A fitted model's guesses (not first-principles results)

We ran ML-HSE06+SOC on the InAs/In0.25Ga0.75As0.4375Sb0.5625 interface (substrate: AlP0.6875Sb0.3125(001)) (remark: this method failed a lab check) and found that its electron barrier from the first layer into the second is 0.63 eV.
When the (10-1) surface plane of Ba3ScAs3 (space group P2_1/c) is calculated with ML-r2SCAN+rVV10, the surface energy is 0.64 J/m².